Estimates, from a fitted model

Columns: ML-estimated energy of formation [eV per atom]; ML-estimated thermal conductivity [W/m·K]; ML-estimated Debye temperature θ_D [K]; ML-estimated melting temperature T_m [K]
ZnAlSiO$_4$F: -3.05 4.4 630 1656
GdCr$_2$: 0.06 7.7 270 1493
EuSbO$_4$: -2.57 6.2 410 1839
R-3 MgWCl6: -1.39 2.1 190 714
TiCu$_5$: -0.05 24 360 1249
MgN: -0.69 11 710 1601
TaPr: 0.07 13 170 1668
SiSe: -0.43 7.0 240 1113